ML-r2SCAN meta-GGA gives glassy SiYON (30.6 at.% Si, 8.1 at.% Y, 36.7 at.% O and 24.5 at.% N) (remark: a learned potential made the glass) a predicted Eg including tail states of 3.53 eV.

ML-r2SCAN meta-GGA predicts that amorphous Al54As34Sr12 oxide (remark: a learned potential made the glass) has a predicted Eg including tail states of 3.77 eV.